We used a machine-learned model to estimate what the named method would give for every value below; these are not calculations or measurements. Some random noise has been added.

With the ML-estimated r2SCAN functional, the interfacial work of separation (both surfaces relaxed, impurity retained by the one that binds it more strongly) for δ-MoN-type MoN(10-10) coated with Ru(0001), with Mg at 0.73 monolayer coverage at the boundary (remark: not checked against measurements) works out to about 2.1 J/m2.
Using ML-estimated r2SCAN, we find that the relaxed interfacial work of separation for K(110) on Ni2Si(100) (Co2Si structure) with a sheet density of 3.1e14 F atoms per cm² where the two meet (remark: not checked against measurements) is about 0.80 J/m².
[ML-estimated r2SCAN+rVV10] The relaxed separation energy per unit area for the CuAu(101)/C49-type TiSi2(010) interface with a sheet density of 3.2e14 Si atoms per cm² (remark: this method has passed no lab check, and failed one on pairs that react) is about 2.56 J/m².
The work of adhesion (energy per area to part the interface into relaxed surfaces, leaving the impurity where the energy is lower) for the In(101)/Ta-ended TaN(0001) (tungsten carbide structure) interface after the addition of B at a dose of 4.5e14 cm^-2 (remark: this method has passed no lab check, and failed one on pairs that react), according to ML-estimated r2SCAN+rVV10, is 2.63 J/m².
With ML-estimated r2SCAN+rVV10, the relaxed work of adhesion for a film of NiAl(110) on ζ-Fe2N-type Mo2C(111) with a sheet density of 5.1e14 H atoms per cm² at the interface (remark: this method has passed no lab check, and failed one on pairs that react) is 2.4 J/m².
What does ML-estimated r2SCAN+rVV10 give for the relaxed work of separation of an overlayer of RuAl(110) on W2C(101) (ζ-Fe2N structure) with S at 3/4 monolayer coverage at the buried interface (remark: this method has passed no lab check, and failed one on pairs that react)? about 2.51 J/m².
The separation energy per unit area (after relaxation, impurity kept on the side that minimizes the energy) for the TiN(001)/Ti-ended Ti3AlC2(0001) (312 MAX structure) interface after the addition of a sheet density of 1.1e15 Al atoms per cm² (remark: not checked against measurements), according to ML-estimated r2SCAN, is 1.3 J/m².
Evaluating the relaxed separation work for Ca(001) on Ga2O3(100) (β-gallia structure) with an amount of O equivalent to 1.33 ML trapped beneath the film (remark: not checked against measurements) with ML-estimated r2SCAN gives 1.07 J/m².
We consider an overlayer of Cu(001) on litharge-type SnO(001) with S at an areal density of 7.0 nm^-2 at the buried interface (remark: this method failed a lab check: a work of adhesion's change between two substrates), for which the ML-estimated r2SCAN+rVV10 work of separation (relaxed separated slabs minus the joined interface, per unit area, with the impurity on its preferred side) is about 0.6 J/m².
We consider TiAl(101) on La2SiO5(-101) (X1 oxyorthosilicate structure) with an amount of N equivalent to 2/3 ML trapped beneath the film (remark: this method failed a lab check: a work of adhesion's change between two substrates), for which the ML-estimated r2SCAN+rVV10 film-substrate work of separation (including relaxation, with the impurity remaining on the surface where it is more stable) is 1.0 J/m².
The ML-estimated r2SCAN+rVV10 prediction for the impurity-modified work of separation of the Sb(0001)/TaN-ended Ta2N(-12-11) (ε-Fe2N structure) boundary decorated with N at a coverage of 1.43 ML (remark: this method has passed no lab check, and failed one on pairs that react) is 0.6 J/m2.
Here the relaxed adhesion energy (work per area to split the interface, minimized over which surface keeps the impurity) for the Y(0001)/Mo-ended Mo2B(001) (CuAl2 structure) stack with O impurities at 1.1e15 cm⁻² between the layers (remark: not checked against measurements) is given by ML-estimated r2SCAN as 1.1 J/m².
Estimated impurity-modified work of separation for an interface holding S at a dose of 1.0e15 cm^-2 between Nb(110) and Zr-ended orthorhombic perovskite-type CaZrO3(010) (remark: not checked against measurements) (ML-estimated r2SCAN): 0.2 J/m².
The work of separation (relaxed, with the impurity staying on whichever surface gives the lower energy) obtained with ML-estimated r2SCAN+rVV10 for an interface holding 5.5 atoms/nm² of N between Ag(001) and Mo2N(001) (anti-anatase structure) (remark: this method has passed no lab check, and failed one on pairs that react) is about 0.3 J/m2.
The short answer is that the ML-estimated r2SCAN+rVV10 relaxed work of separation for Pd(001) on W-ended W2B(001) (CuAl2 structure) with 9.7e14 P atoms per square centimetre where the two meet (remark: this method has passed no lab check, and failed one on pairs that react) is 3.5 J/m2.
The ML-estimated r2SCAN+rVV10 data give the relaxed adhesion energy (work per area to split the interface, minimized over which surface keeps the impurity) for the Pt(111)/TiSi-ended Ti5Si3(0001) (Mn5Si3 structure) boundary decorated with Cl at 6.3 atoms per nm² (remark: this method has passed no lab check, and failed one on pairs that react) as 0.6 J/m2.
Question: For Nb(110) bonded to rock salt-type TiN(001) with 13.4 N atoms per square nanometre in between (remark: not checked against measurements), what is the separation energy per unit area (after relaxation, impurity kept on the side that minimizes the energy) in ML-estimated r2SCAN? Answer: 0.7 J/m2.
